# A fitted model's guesses (not first-principles results)

## Sr3AsP (space group Pm-3m)
ML-r2SCAN+rVV10 results
shear modulus: 25.0 GPa

## Si(111)/Ti2Ga interface, with Pd segregation
ML-r2SCAN with HSE06 band edges results
remark: this method failed a lab check
electron barrier: 0.40 eV

## barium calcium bismuth oxide (Ba2CaBiO6) (space group P21/c, #14)
ML-r2SCAN results
plasma frequency: 0.80 eV

## CaF2(110) deposited on Cu2WS4(001)
ML-r2SCAN+rVV10 results
remark: this method failed a lab check
work of separation: 0.27 J/m²

## As3 P1 S8 Sc8 Tl4 (space group P21, #4)
ML-r2SCAN results
mean electron effective mass: 0.63 electron masses

## zirconium indium antimonide (Zr12In3Sb) (space group Pmmm, #47)
ML-r2SCAN results
predicted band gap: 0.00 eV

## Ca2Pd2Si (space group P4/mbm)
ML-r2SCAN results
predicted band gap: 0.00 eV

## Sc2Ga4P3N3 (space group C2/c), (10-1) surface
ML-r2SCAN+rVV10 results
surface energy: 1.04 J/m²

## magnesium hafnium nitride (MgHfN2) (space group R-3m, #166)
ML-r2SCAN, quasi-harmonic to first order results
mean linear thermal expansion at 300 K by r2SCAN: 8.7 10⁻⁶/K

## Li2TmCu6Ge6 (space group Fmmm), (031) surface
ML-r2SCAN results
work function: 4.22 eV

## BaF2(111)/CaCrO4(100) heterojunction
ML-r2SCAN+rVV10 with HSE06 band edges results
valence offset (film less substrate): -1.11 eV

## Ag1 Ge1 Hf3 Mg3 Te12 Tm1 (space group P-1, #2)
ML-r2SCAN and r2SCAN+rVV10 results
electronic permittivity: 11.3

## lithium magnesium tungsten oxide (Li2Mg2W2O9) (space group P3c1, #158)
ML-PBEsol results
shear modulus: 60 GPa

## Rh2FeCr3 (space group Cmmm), (131) surface
ML-r2SCAN results
work function: 4.64 eV

## Au12 F1 H1 Mn2 Pd2 (space group Fm-3m, #225)
ML-r2SCAN results
shear modulus: 24.7 GPa

## CeOCl (cerium oxychloride) (space group P4/nmm, #129), V_O migration, ion charge: -2, path: the easiest
ML-r2SCAN on a learned potential's paths results
migration barrier: 0.97 eV

## (10-1) Ca3 Cd1 O52 Ru3 Sn21 surface (space group P21/m, #11), from the bulk band edges
ML-HSE06 results
ionization potential: 6.71 eV

## yttrium titanium zinc nitride (Y2Ti8Zn6N5) (space group P-31m, #162)
ML-r2SCAN results
shear modulus: 85 GPa

## thorium zirconium selenide (ThZrSe6) (space group Pm, #6)
ML-HSE06 results
electronic permittivity: 7.42

## niobium tungsten boride (Nb5W4B2) (space group Cmmm, #65)
ML-r2SCAN results
bulk modulus: 254 GPa

## Ba1 S1 Se3 Sn2 Sr1 (space group P21, #4)
ML-r2SCAN results
shear modulus: 16.1 GPa

## barium magnesium oxide (Ba3MgO4) (space group I-4, #82)
ML-r2SCAN0 results
static dielectric constant: 20.2

## amorphous Hf55Si29La16 oxynitride with 50% N
ML-r2SCAN with HSE06's shift results
remark: a learned potential made the glass; this method failed a lab check
predicted Tauc gap: 3.62 eV

## Ti7Al5 (space group P1)
ML-r2SCAN+rVV10 results
shear modulus: 65 GPa